# ML estimates for real and hypothetical materials

crystal & symmetry & functional & shear modulus [GPa] \\
\hline
tetragonal Ti$_2$W$_2$Os & I4/mmm & ML-DFT-PBEsol & 122 \\